# Output of a DFT surrogate

We ran ML-r²SCAN on monoclinic Ca₂Y₃PbO₉ (Cm) and found that its estimated derivative of the smallest direct gap with respect to ln V is -0.65 eV.
When monoclinic Sn(SO₃)₂ (P2₁/c) is calculated with ML-r²SCAN, the estimated derivative of the smallest direct gap with respect to ln V is -3.75 eV.
We ran ML-r²SCAN+rVV10 on cubic Rb₂PtBr₆ (Fm3̄m) and found that its estimated derivative of the smallest direct gap with respect to ln V is 2.06 eV.
When rhombohedral Li₂DyScO₄ (R3̄m) is calculated with ML-r²SCAN (remark: 4f levels left out), the estimated derivative of the smallest direct gap with respect to ln V is 0.64 eV.
We ran ML-r²SCAN+rVV10 on monoclinic Sr₁₂Si₂Ge₇As₁₈ (P2₁/m) and found that its estimated derivative of the smallest direct gap with respect to ln V is 0.45 eV.
We ran ML-r²SCAN on monoclinic CsSrZn₃Ni₆As₄O₂₁ (P2₁/c) and found that its estimated derivative of the smallest direct gap with respect to ln V is -0.45 eV.
When triclinic SrCuZn₂F₈ (P1̄) is calculated with ML-r²SCAN, the estimated derivative of the smallest direct gap with respect to ln V is 0.98 eV.
When triclinic GeVSe₃ (P1̄) is calculated with ML-r²SCAN+rVV10, the estimated derivative of the smallest direct gap with respect to ln V is 0.72 eV.